## a-Zr–Na–Te (63 at.% Zr, 5 at.% Na and 32 at.% Te)
ML-r2SCAN results
remark: a learned potential made the glass
εs: 18.8

## amorphous Al51Ba44Si5 oxide
ML-r2SCAN results
remark: a learned potential made the glass
εs: 11.6

## a-Si–N–O (49 at.% Si, 45 at.% N and 6 at.% O, density 3.077 g/cm³)
ML-r2SCAN results
remark: a learned potential made the glass
εs: 10.3

## amorphous zirconium tin germanium oxide (Sn/(Zr+Sn+Ge) = 0.35, Ge/(Zr+Sn+Ge) = 0.29)
ML-r2SCAN results
remark: a learned potential made the glass
εs: 14.7

## a-TaBOx (Ta:B = 79:21)
ML-r2SCAN results
remark: a learned potential made the glass
εs: 15.7

## a-Si0.52Ti0.31W0.17Ox
ML-r2SCAN results
remark: a learned potential made the glass
εs: 7.6

## a-W0.58Zr0.33Si0.09Ox
ML-r2SCAN results
remark: a learned potential made the glass
εs: 11.4

## a-Ti0.74La0.21Ge0.05Ox
ML-r2SCAN results
remark: a learned potential made the glass
εs: 27.5

## a-P0.37Si0.3B0.18Al0.15Ox
ML-r2SCAN results
remark: a learned potential made the glass
εs: 4.17

## a-As–Sb–S (40 at.% As, 22 at.% Sb and 38 at.% S)
ML-r2SCAN results
remark: a learned potential made the glass
εs: 16.7

## a-Ge–Sb–Se–S (34 at.% Ge, 8 at.% Sb, 7 at.% Se and 51 at.% S)
ML-r2SCAN results
remark: a learned potential made the glass
εs: 12.7

## amorphous Mo68K26La6 oxide
ML-r2SCAN results
remark: a learned potential made the glass
εs: 10.9